Gd3AgSiS7 (P63) by ML-r2SCAN meta-GGA → εs 15.8
Pm-3m SrTiO3(100) on Fm-3m Ir(111), fit 4 by ML-r²SCAN+rVV10 (remark: this method failed a lab check) → work of separation W_sep 1.89 J m⁻²
Ni with La in solid solution (400 K) by ML-r2SCAN meta-GGA → grain boundary segregation free energy -2.19 eV
amorphous Al57Si24Zr19 oxide by ML-r²SCAN with HSE06's shift (remark: a learned potential made the glass; this method failed a lab check) → estimated Tauc gap 5.65 eV
O7 P2 Ti1(100) slab (P-1), from the bulk band edges by ML-r2SCAN meta-GGA → IP 9.89 eV
F1 Mg1 N1 Se2 Y2 (P-1) by ML-r2SCAN meta-GGA → estimated bandgap energy 2.61 eV
Sr2EuZr2PtO7 (P21/c), (010) surface by ML-r2SCAN meta-GGA → γ_surf 1.11 J m⁻²
Al1 Ge1 O5 Sc1 (Pnma) by ML-r2SCAN meta-GGA → formation enthalpy -2.90 eV atom⁻¹
La0.5Y0.5Al0.5Sc0.5O3/LaScO3 on Ba0.5Sr0.5TiO3(001) by an ML model of a dielectric-dependent hybrid with spin–orbit coupling (remark: this method failed a lab check) → CBO (LaScO₃ − La₀.₅Y₀.₅Al₀.₅Sc₀.₅O₃) -0.26 eV
melt-quenched amorphous Si₀.₆₂La₀.₂₁Al₀.₁₇O₁.₈₁ by ML-r2SCAN meta-GGA (remark: a learned potential made the glass) → ΔEf -3.13 eV atom⁻¹
I-42m V3S(110) on C2/m MnPS3(001) by ML-r²SCAN+rVV10 (remark: this method failed a lab check) → work of separation W_sep 1.44 J m⁻²
Fe3 Ga4(001) slab (C2/m) by ML-RPBE → γ_surf 1.22 J m⁻²
crystalline Ta₃CaC₄ deposited on a-HfO₂, with 2 interfacial O atoms per nm² by ML-r2SCAN meta-GGA (remark: a learned potential made the glass; this method failed a lab check) → metal gate effective work function 3.97 eV
YAl₀.₅Sc₀.₅O₃/sodium antimonate heterostructure grown on Na₀.₅Ag₀.₅SbO₃(001) by an ML model of a dielectric-dependent hybrid with spin–orbit coupling (remark: this method failed a lab check) → CBO (NaSbO₃ − YAl₀.₅Sc₀.₅O₃) -3.92 eV
Ag3 In5 P6 (Iba2), temperature: 300 by ML-r²SCAN+rVV10 → lattice contribution to the thermal conductivity at room temperature (directional average, single isotope per element, r2SCAN + BTE) 0.92 W/m-K
monolayer molybdenum diselenide contacted by zirconium nitride (100) by ML-r²SCAN+rVV10 → unrelaxed work of adhesion 1.13 J m⁻²